tricalcium tungstate (C2/m, #12) | ML-r2SCAN | conduction-band effective mass 1.18 m₀
RbSrNO₃Cl₂ (P6₃/mmc, #194) | ML-r2SCAN+rVV10 | conduction-band effective mass 2.9 m₀
C₁₆H₁₂Cl₂S₄Zn (P-1, #2) | ML-r2SCAN+rVV10 | conduction-band effective mass 4.9 m₀
Sc2WO6 (P2/c) | ML-r2SCAN | conduction-band effective mass 3.7 m₀
Zn₃AsBrCl₂ (Pm, #6) | ML-r2SCAN+rVV10 | conduction-band effective mass 0.256 m₀
GaCaB₃O₇ (Cmme, #67) | ML-r2SCAN | conduction-band effective mass 0.68 m₀
Nd₃SbO₃ (C2/m, #12) | ML-r2SCAN | conduction-band effective mass 2.14 m₀
Rb2BaTe4PtO15 (P3m1) | ML-r2SCAN | conduction-band effective mass 0.54 m₀
AuBi₂Ag₄Cs₅ (P1, #1) | ML-r2SCAN | conduction-band effective mass 0.57 m₀
yttrium tungstate (P-42₁m, #113) | ML-r2SCAN | conduction-band effective mass 1.78 m₀
scandium chromate (P-1, #2) | ML-r2SCAN+rVV10 | conduction-band effective mass 3.8 m₀
ZnCo2(HBiO4)(BiO4)(OH)·H2O (P21/c) | ML-r2SCAN+U | conduction-band effective mass 0.92 m₀
tin(II) phosphite (Cc, #9) | ML-r2SCAN+rVV10 | conduction-band effective mass 1.27 m₀
Ca5Pb9CoSi9O33 (P-6) | ML-r2SCAN+U | conduction-band effective mass 4.7 m₀
W₂RuLaBa₂O₁₂ (Fm-3m, #225) | ML-r2SCAN | conduction-band effective mass 1.20 m₀
TiHgK₂Te₄ (I-42m, #121) | ML-r2SCAN+rVV10 | conduction-band effective mass 0.91 m₀
NiZnRu₂S₆ (P2₁/c, #14) | ML-r2SCAN | conduction-band effective mass 1.64 m₀
Al₃GaN₄ (P3m1, #156) | ML-r2SCAN+rVV10 | conduction-band effective mass 0.30 m₀
ZnMgSi₂O₆ orthopyroxene | ML-r2SCAN+U | conduction-band effective mass 0.43 m₀
Sr₂Ca₂As₂O (P6₃/mmc, #194) | ML-r2SCAN | conduction-band effective mass 0.37 m₀
Ni₆Co₂V₂S₃O₂₂ (Fm-3, #202) | ML-r2SCAN+U | conduction-band effective mass 16.5 m₀
SnNa₈Sb₄ (Fd-3m, #227) | ML-r2SCAN+rVV10 | conduction-band effective mass 0.194 m₀
Sr2Sb5Pb3Se5S5F5 (C2/c) | ML-r2SCAN+rVV10 | conduction-band effective mass 0.39 m₀
W₃Ti₂Hf₅O₁₉ (P1, #1) | ML-r2SCAN+U | conduction-band effective mass 11.3 m₀
Ge₁₁H₇NO₆ (P-3m1, #164) | ML-r2SCAN+rVV10 | conduction-band effective mass 0.69 m₀
C12H32Se2B4 (P-1) | ML-r2SCAN+rVV10 | conduction-band effective mass 2.13 m₀
BiAgK₄Te (R3m, #160) | ML-r2SCAN+rVV10 | conduction-band effective mass 0.248 m₀
Gd₃SiP₃S₁₄ (I4₁/acd, #142) | ML-r2SCAN+rVV10 | conduction-band effective mass 9.1 m₀
CaRuB₂O₆ (Pbam, #55) | ML-r2SCAN | conduction-band effective mass 8.4 m₀
Cr(IO3)3 (Cc) | ML-r2SCAN | conduction-band effective mass 2.8 m₀
(C₆H₄O₂)(C₆Br₂F₄) (P-1, #2) | ML-r2SCAN+rVV10 | conduction-band effective mass 4.0 m₀
BaCsAs (F-43m, #216) | ML-r2SCAN | conduction-band effective mass 0.32 m₀